Learned estimates of DFT results (not first-principles results)

Q: What does ML-r²SCAN give for B2FePt3Ru2Zr2 (space group Pbam)?
A: The density of states at the Fermi energy is 0.27 per eV per atom.